## Hg0.3125Mg0.6875Se/Al0.875Ga0.125As0.25Sb0.75 on In0.5Al0.5As(001)
ML-HSE06 + SOC results
remark: this method failed a lab check
valence band offset of Hg$_{0.3125}$Mg$_{0.6875}$Se with respect to Al$_{0.875}$Ga$_{0.125}$As$_{0.25}$Sb$_{0.75}$: -1.4 eV

## BeSiN$_{2}$ (I$\bar{4}$2d), N interstitial (N$_\text{i}$)
ML-DD-RSH-CAM results
remark: further charges may be stable
trap level E$_{t}$ − E$_{v}$ (1+/0): 2.9 eV